Calculated results with some random noise added

wurtzite GaN (space group P63mc), C on N's site next to Fe on Ga's site
functional: approximate hybrid DFT (HSE06)
remark: C_N–Fe_Ga(+3) has rearranged away from the named sites; the host may rearrange around C_N(+3)
association energy (Fermi level at the valence band maximum, energy released on pairing): 1.21 eV

4H-carborundum (space group P6$_{3}$mc), N–N defect pair (N$_\text{i}$–N$_\text{i}$)
functional: approximate hybrid DFT (HSE06)
remark: the host may rearrange around N_i–N_i(+2); N_i can rearrange into a lower defect
association energy (N$_\text{i}$[+1] + N$_\text{i}$[+1] -> (N$_\text{i}$–N$_\text{i}$)[+2], energy released on pairing): 3.86 eV